Values estimated by a neural network for possibly hypothetical materials (not calculations)

Al₆Sr₂O₁₁ (space group Pnnm, no. 58) / ML-DFT-r2SCAN (remark: without LO-TO splitting) / top optical phonon: 973 cm⁻¹
hafnium lanthanum aluminum oxynitride glass (La/(Hf+La+Al) = 0.16, Al/(Hf+La+Al) = 0.04, N/(N+O) = 0.36) / ML-r2SCAN with HSE06's shift (remark: a learned potential made the glass; this method failed a lab check) / predicted Tauc gap: 3.52 eV
β-TeO₃(11-20)/rhombohedral Ca₂PI(10-14), lattice match 3 / ML-r2SCAN+rVV10 with HSE06 band edges / valence offset (film less substrate): -2.86 eV
amorphous SiO2/HfO2 with an oxide layer of 50% Cs and 50% Zr / ML-DFT-r2SCAN (remark: a learned potential made the glass; this method failed a lab check; the HfO2 is largely crystalline) / threshold shift: -1.140 V
MnGeS₄ (space group P2/m, no. 10) / ML-r2SCAN+rVV10 and PBEsol+U / electronic permittivity: 14.2
PrNi2Ga3 (space group Cmcm) / ML-DFT-r2SCAN / resistivity at 300 K: 28.4 μΩ cm
BeRu on amorphous Al2O3 / ML-DFT-r2SCAN (remark: a learned potential made the glass; this method failed a lab check) / effective work function: 4.24 eV
WBaRaO₅ (space group Pnma, no. 62), neutral O monovacancy, O-rich / ML-DFT-r2SCAN / defect formation energy: 5.34 eV
Ni₃Al/GaAs(110) stack / ML-r2SCAN with HSE06 band edges (remark: this method failed a lab check) / electron barrier: 0.56 eV
WHgO₄ (space group P2/c, no. 13), Zr substituting for Hg / ML-r2SCAN with HSE06 band edges (remark: further charges may be stable) / transition level above valence band (+1/0): 3.35 eV
Y8Si3O (space group R-3m) / ML-r2SCAN+rVV10 / plasma frequency: 2.01 eV
1L ZrS₃ contacted by Re(10-10) / ML-r2SCAN+rVV10 / unrelaxed work of separation: 4.91 J/m²